Estimated by a model fitted to DFT

Within ML-predicted HSE06, the Lu_Hf-Li_i pair in HfO2 [Pca21] is found to have a binding energy evaluated at the conduction band's bottom of 0.08 eV. Within surrogate HSE06, Lu on Al's site next to interstitial Cr in α-Al2O3 is found to have a binding energy in the neutral charge state of 0.47 eV. Within surrogate HSE06, a complex of C replacing an O atom and a vacancy on the Si site in α-quartz SiO2 [P3221] is found to have a binding energy with the Fermi level at the conduction band's bottom of -3.27 eV. Zr on Ga's site next to interstitial C in wurtzite GaN was studied in ML-predicted HSE06, where its fixed-charge binding energy for Zr_Ga(+1) + C_i(+1) → Zr_Ga–C_i(+2) equals -0.2 eV. A complex of a vacancy on the In sublattice and Cl on the O sublattice at nearest-neighbour separation in bixbyite In2O3 was studied in surrogate HSE06, where its charge-conserving binding energy for Cl_O(+1) + v_In(0) → Cl_O–v_In(+1) equals 1.43 eV. Within ML-predicted HSE06, one C atom in place of a host S atom adjacent to the K-on-Mo substitution in bulk 2H-MoS2 is found to have an energy gain upon C_S(-1) + K_Mo(-1) → C_S–K_Mo(-2) of 1.1 eV. The Ge_C-Mo_Si complex in 4H-SiC [P63mc] was studied in surrogate HSE06, where its neutral-state association energy equals 0.39 eV. A C atom at an interstitial site beside In on the B site in cubic BN was studied in surrogate HSE06, where its binding energy for In_B(0) + C_i(0) → In_B–C_i(0) equals 0.64 eV. A Zn atom occupying a Sc site beside Zn substituting for Sc in cubic Sc2O3 [Ia-3] was studied in ML-predicted HSE06, where its equilibrium binding energy at mid-gap equals -0.06 eV. Interstitial Fe next to interstitial O in 2H-WSe2 was studied in ML-predicted HSE06, where its binding energy (positive if they attract) (Fermi level at the valence band's top) equals 0.34 eV. Within estimated HSE06, a complex of gallium replacing an aluminum atom and a sodium interstitial in wurtzite AlN [P63mc] is found to have a binding energy (positive if they attract) (between neutral defects) of 0.09 eV. Li on B's site next to interstitial Be in cubic BAs was studied in ML-predicted HSE06, where its stabilization energy of the pair in Li_B(-2) + Be_i(0) → Li_B–Be_i(-2) equals 0.17 eV.